Machine-learning estimates, not calculations

ML-estimated r2SCAN+rVV10 run on TiTe2(0001) grown on MgPd(110) finished: work of separation = 1.2 J/m²
ML-estimated r2SCAN+rVV10 run on Ti8C5(01-12) grown on K2MgH4(001) (remark: this method failed a lab check: work of separation) finished: work of separation = 0.6 J/m²
ML-estimated r2SCAN+rVV10 run on Au(001)/BaWO4(101) (remark: this method failed a lab check: a work of adhesion's change between two substrates) finished: work of separation = 0.5 J/m²
ML-estimated r2SCAN+rVV10 run on P63/mmc Hf(0001) on R-3m TlBiS2(0001) (remark: this method failed a lab check: work of separation) finished: work of separation = 0.8 J/m²
ML-estimated r2SCAN+rVV10 run on YPt3(110) grown on RuIn3(101) (remark: this method failed a lab check: work of separation) finished: work of separation = 3.4 J/m²
ML-estimated r2SCAN+rVV10 run on ScAl3(100) grown on KH(100) (remark: this method failed a lab check: work of separation) finished: work of separation = 0.6 J/m²
ML-estimated r2SCAN+rVV10 run on Mo2C(101) grown on CdBr2(0001) (remark: this method failed a lab check: work of separation) finished: work of separation = 0.7 J/m²
ML-estimated r2SCAN+rVV10 run on TiSi(001) grown on SmRh(110) finished: work of separation = 2.8 J/m²
ML-estimated r2SCAN+rVV10 run on Fm-3m KF(100) on F-43m CuI(100) finished: work of separation = 0.2 J/m²
ML-estimated r2SCAN+rVV10 run on Ir2P(100) grown on SrMg(100) finished: work of separation = 3.7 J/m²
ML-estimated r2SCAN+rVV10 run on Zr(0001) grown on Co2FeSi(100) finished: work of separation = 4.4 J/m²
ML-estimated r2SCAN+rVV10 run on Nb3Sn(110) grown on MgBe2N2(0001) (remark: this method failed a lab check: work of separation) finished: work of separation = 1.9 J/m²
ML-estimated r2SCAN+rVV10 run on I-42d ZnGeP2(101) on R3m BaTiO3(11-20) finished: work of separation = 0.9 J/m²
ML-estimated r2SCAN+rVV10 run on CuInS2(110) grown on CdZnTe2(100) [zincblende (110)] finished: work of separation = 0.4 J/m²
ML-estimated r2SCAN+rVV10 run on RuB2(110) grown on PtSn(10-10) finished: work of separation = 2.2 J/m²
ML-estimated r2SCAN+rVV10 run on ZrIr3(100) grown on Mo3Ge(100) finished: work of separation = 5.3 J/m²
ML-estimated r2SCAN+rVV10 run on TiSi(210) grown on YOF(0001) (remark: this method failed a lab check: work of separation) finished: work of separation = 0.4 J/m²
ML-estimated r2SCAN+rVV10 run on Pnma Pd3B(001) on R-3m Bi(01-12) finished: work of separation = 1.8 J/m²
ML-estimated r2SCAN+rVV10 run on SnSe2(0001) grown on SnTe(100) finished: work of separation = 0.3 J/m²
ML-estimated r2SCAN+rVV10 run on P4/mmm MnPt(101) on P42/mnm SnO2(101) (remark: this method failed a lab check: work of separation) finished: work of separation = 2.5 J/m²
ML-estimated r2SCAN+rVV10 run on C2/m BaBiO3(10-1) on P-4m2 InGaAs2(001) [zincblende (100)] finished: work of separation = 1.3 J/m²
ML-estimated r2SCAN+rVV10 run on V2C(110) grown on Bi2Ir2O7(110) finished: work of separation = 5.3 J/m²
ML-estimated r2SCAN+rVV10 run on Ta3B2(110) grown on Os(10-10) finished: work of separation = 5.9 J/m²
ML-estimated r2SCAN+rVV10 run on Hf3Al3C5(0001) grown on rhombohedral CuAlO2(11-20) (remark: this method failed a lab check: work of separation) finished: work of separation = 2.1 J/m²
ML-estimated r2SCAN+rVV10 run on Sr(111) on Sc-ended ScB2(0001) (aluminium diboride structure) (remark: this method has passed no lab check, and failed one on pairs that react) finished: work of separation = 1.4 J/m²
ML-estimated r2SCAN+rVV10 run on RbTmS2(0001) grown on InSe(0001) [P63/mmc] finished: work of separation = 0.3 J/m²
ML-estimated r2SCAN+rVV10 run on FeAl6(111) grown on rhombohedral Al2O3(01-12) (remark: this method failed a lab check: work of separation) finished: work of separation = 1.6 J/m²
ML-estimated r2SCAN+rVV10 run on Hf2Si(101) grown on CoB(001) finished: work of separation = 4.3 J/m²
ML-estimated r2SCAN+rVV10 run on PtSb(10-10) grown on Tm(0001) finished: work of separation = 3 J/m²
ML-estimated r2SCAN+rVV10 run on TaP(001) grown on Pt2Si(112) finished: work of separation = 4.3 J/m²
ML-estimated r2SCAN+rVV10 run on MgAg(111) grown on Ba3SnO(100) finished: work of separation = 1.5 J/m²
ML-estimated r2SCAN+rVV10 run on MgAu(110) grown on orthorhombic BaTiO3(010) (remark: this method failed a lab check: work of separation) finished: work of separation = 1.4 J/m²